Surrogate-model predictions

At the estimated HSE06 level, a nearest-neighbor pair of selenium on the oxygen site and niobium in place of one hafnium atom in monoclinic HfO2 shows an energy gain upon Nb_Hf(0) + Se_O(0) → Nb_Hf–Se_O(0) of 0.41 eV.